A fitted model's guesses for materials that may not exist (not first-principles results):

With ML-r2SCAN, we obtain for SbSn3V12 (Pmmm, orthorhombic) a room-temperature resistivity of 187 uOhm cm.
With ML-PBEsol, we obtain for OsSc2Sn (Fm-3m, cubic) a room-temperature resistivity of 33 uOhm cm.
Calculations on ScSn2 (Fddd) with ML-r2SCAN yield a room-temperature resistivity of 25 uOhm cm.
With ML-PBEsol+SOC, we obtain for Pb6PtPu3W2 (I41/amd, tetragonal) a room-temperature resistivity of 150 uOhm cm.
Calculations on C5Cu (Cmcm, orthorhombic) with ML-r2SCAN yield a room-temperature resistivity of 9 uOhm cm.
Calculations on FeHg2RuSc4 (Cmcm, orthorhombic) with ML-r2SCAN yield a room-temperature resistivity of 44 uOhm cm.
Calculations on B12CeLi (Cmmm, orthorhombic) with ML-PBEsol yield a room-temperature resistivity of 24 uOhm cm.
Calculations on BiCu3Te4 (I-42m) with ML-r2SCAN yield a room-temperature resistivity of 61 uOhm cm.
With ML-r2SCAN, we obtain for Sb4Tb5Te (I4/m, tetragonal) a room-temperature resistivity of 21 uOhm cm.
Calculations on LaMg (Pm-3m, cubic) with ML-r2SCAN yield a room-temperature resistivity of 61 uOhm cm.
With ML-r2SCAN, we obtain for AlCoY2 (P4/mmm, tetragonal) a room-temperature resistivity of 27 uOhm cm.
Calculations on Bi4Ga6Se2U5 (I4/mmm, tetragonal) with ML-r2SCAN yield a room-temperature resistivity of 83 uOhm cm.
With ML-PBEsol+SOC, we obtain for CSc2Tl (P63/mmc, hexagonal) a room-temperature resistivity of 22 uOhm cm.
Calculations on LaRuSi2 (P21/m, monoclinic) with ML-r2SCAN yield a room-temperature resistivity of 42 uOhm cm.
With ML-r2SCAN, we obtain for AsMnPd2 (Fm-3m, cubic) a room-temperature resistivity of 43 uOhm cm.
Calculations on Al3CTa3 (Fd-3m, cubic) with ML-r2SCAN yield a room-temperature resistivity of 83 uOhm cm.